## Mn2Fe6N9H (R3m), neutral N vacancy, N-rich
ML-r2SCAN results
formation energy: 0.40 eV